Machine-learning estimates, not calculations

cubic diamond (C), C interstitial beside substitutional K on the C sublattice
functional: ML-estimated HSE06
remark: shallow levels aren't counted
transition level for -1/-2 relative to the VBM: 3.81 eV

zinc-blende ZnSe, Ga on Se's site next to Zr on Zn's site
functional: ML-HSE06
remark: shallow levels aren't counted
+1/0 thermodynamic level (from VBM): 2.23 eV

4H-SiC, Cu_i-H_i complex
functional: ML-predicted HSE06
remark: shallow levels aren't counted
ε(+2/0) − E_V: 1.14 eV

monoclinic ZrO2, 1NN complex of Sc on the Zr sublattice with a vacancy on the Zr sublattice
functional: ML-estimated HSE06
remark: shallow levels aren't counted
energy of the -2/-3 transition above the valence band top: 2.16 eV

wurtzite GaN (P63mc), Si on Ga's site next to interstitial Ni
functional: ML-estimated HSE06
remark: shallow levels aren't counted
+3/+2 thermodynamic level (from VBM): 0.19 eV

α-CaF2, extra, interstitial H atom beside Ag substituting for Ca
functional: estimated HSE06
remark: shallow levels aren't counted
energy of the +2/+1 transition above the valence band top: 0.64 eV

zircon-type ZrSiO4, K on Si's site next to Y on Zr's site
functional: estimated HSE06
remark: shallow levels aren't counted
transition level above valence band (+2/+1): 0.11 eV

ZnO, complex formed by interstitial vanadium and a silver substitutional on zinc
functional: surrogate DFT-HSE06
remark: shallow levels aren't counted
(+2/+1) double donor level above the valence band: 1.82 eV

molybdenite (MoS2) (P63/mmc), single O atom replacing S adjacent to substitutional Li on the Mo site
functional: surrogate HSE06
remark: shallow levels aren't counted
-2/-3 charge-state transition energy above the VBM: 1.1 eV

zinc-blende BN, complex of substitutional Si on the B sublattice and a K atom at an interstitial site
functional: surrogate HSE06
remark: shallow levels aren't counted
ε(+2/0) − E_V: 4.49 eV

silicon, complex of an extra H atom between lattice sites and the Cr_i defect at nearest-neighbour separation
functional: ML-predicted HSE06
remark: shallow levels aren't counted
+1/0 charge-state transition energy above the VBM: 0.24 eV

low quartz (SiO2), interstitial Cu next to a K interstitial
functional: ML-HSE06
remark: shallow levels aren't counted
transition level above valence band (0/-2): 7.54 eV

In0.5Ga0.5As, with In and Ga in alternate (001) planes (the real alloy is mostly random), S on the As site paired with Zr substituting for In
functional: ML-estimated HSE06
remark: shallow levels aren't counted
+2/0 thermodynamic level (from VBM): 0.51 eV

wurtzite AlN, H interstitial directly beside P substituting for N
functional: estimated HSE06
remark: shallow levels aren't counted
(+3/+1) level measured from the valence band maximum: 0.1 eV

hafnon, HfSiO4, nearest-neighbour pair of Cl occupying one O site and an interstitial Co atom
functional: surrogate HSE06
remark: shallow levels aren't counted
+1/0 charge-state transition energy above the VBM: 5.21 eV

hexagonal La2O3, nearest-neighbor pair of substitutional strontium on the lanthanum sublattice and a C_O substitution
functional: surrogate HSE06
remark: shallow levels aren't counted
transition level above valence band (+1/0): 3.21 eV

antiferrodistortive SrTiO3, Na_Sr-Zn_Ti pair
functional: ML-HSE06
remark: shallow levels aren't counted
thermodynamic 0/-1 level above the valence band: 0.48 eV

Cu2O (Pn-3m), complex of a vacancy on the O sublattice and Nb occupying one Cu site at nearest-neighbour separation
functional: estimated HSE06
remark: shallow levels aren't counted
+2/+1 level, VBM-referenced: 1.01 eV

zinc-blende BAs, F_As-Ni_B pair
functional: surrogate HSE06
remark: shallow levels aren't counted
transition level above valence band (0/-1): 1.2 eV

β-Ga2O3, C occupying one Ga site in the first coordination shell of one O atom in an interstitial position
functional: ML-HSE06
remark: shallow levels aren't counted
+2/+1 level relative to the VBM: 1.16 eV

HfO2 (Pca21), interstitial Li next to interstitial vanadium (V, which isn't a vacancy)
functional: estimated hybrid DFT (HSE06)
remark: shallow levels aren't counted
transition level above valence band (+4/+3): 2.53 eV

zinc-blende ZnTe, complex of interstitial Cu and Na at an interstitial site at nearest-neighbour separation
functional: ML-estimated HSE06
remark: shallow levels aren't counted
transition level above valence band (+2/0): 1.56 eV

α-Al2O3, Sn on Al's site next to interstitial N
functional: ML-estimated HSE06
remark: shallow levels aren't counted
transition level for +3/+2 relative to the VBM: 0.99 eV

fluorite CeO2, H_i defect in the first coordination shell of an extra Li atom between lattice sites
functional: ML-predicted HSE06
remark: shallow levels aren't counted
thermodynamic charge transition level (+2/+1) from the valence band: 3.26 eV

rutile GeO2 (P42/mnm), B substituting for Ge immediately neighbouring F substituting for O
functional: ML-HSE06
remark: shallow levels aren't counted
thermodynamic charge transition level (+1/0) from the valence band: 0.16 eV

cubic GaP, nearest-neighbor pair of tellurium replacing a phosphorus atom and potassium substituting for gallium
functional: estimated HSE06
remark: shallow levels aren't counted
+1/0 charge-state transition energy above the VBM: 0.38 eV

HfZrO4 (Pc), first-neighbour pair formed by Li at a site normally held by Hf and Cu at an interstitial site, an ordered alloy
functional: ML-predicted HSE06
remark: shallow levels aren't counted
transition level above valence band (+2/+1): 0.88 eV

zinc-blende GaSb, Be on Ga's site next to interstitial Cr
functional: estimated HSE06
remark: shallow levels aren't counted
+1/0 level, VBM-referenced: 0.25 eV

α-SnO, nearest-neighbor pair of S replacing an O atom and a S_O substitution
functional: ML-estimated HSE06
remark: shallow levels aren't counted
transition level above valence band (+1/0): 0.16 eV

2H-WS2 (P63/mmc), Al in place of one W atom next to a Re atom occupying a W site
functional: estimated HSE06
remark: shallow levels aren't counted
transition level above valence band (0/-1): 0.01 eV

wurtzite BeO, Sr_Be-V_O complex
functional: ML-HSE06
remark: shallow levels aren't counted
transition level above valence band (0/-1): 7.52 eV

anatase TiO2, Ag on Ti's site next to Fe on Ti's site
functional: surrogate HSE06
remark: shallow levels aren't counted
transition level above valence band (+2/+1): 0.61 eV